Estimated by a model fitted to DFT

Im-3m W(110) on P63/mcm Hf5Ge3(0001) by ML-r2SCAN+rVV10 => work of separation 4.27 J/m²
R-3 SbI3(01-12) on R-3c CaCO3(10-14) by ML-r2SCAN+rVV10 => work of separation 0.29 J/m²
CaGe2O5(010) with a CaI2(0001) overlayer by ML-r2SCAN+rVV10 => work of separation 0.18 J/m²
V3Sn(110) with a Mo5Ge3(110) overlayer by ML-r2SCAN+rVV10 => work of separation 5.29 J/m²
Al(111) in contact with BiOCl(001) by ML-r2SCAN+rVV10 (remark: this method failed a lab check: a work of adhesion's change between two substrates) => work of separation 0.32 J/m²
SnO(001) with a Ti6Ge5(010) overlayer by ML-r2SCAN+rVV10 (remark: this method failed a lab check: work of separation) => work of separation 0.92 J/m²
SnO2(110) with a cubic La(111) overlayer by ML-r2SCAN+rVV10 (remark: this method failed a lab check: work of separation) => work of separation 3.26 J/m²
BiNbO4(010) with a SrCO3(001) overlayer by ML-r2SCAN+rVV10 => work of separation 1.33 J/m²
CaWO4(001) with a Nb(100) overlayer by ML-r2SCAN+rVV10 (remark: this method failed a lab check: work of separation) => work of separation 1.93 J/m²
TaS2(0001) with a MgAu(100) overlayer by ML-r2SCAN+rVV10 => work of separation 2.18 J/m²
Sr3BiN(100) with a NbAs(001) overlayer by ML-r2SCAN+rVV10 (remark: this method failed a lab check: work of separation) => work of separation 1.72 J/m²
F-43m ZnS(111)B on P63/mmc BN(0001) by ML-r2SCAN+rVV10 => work of separation 0.36 J/m²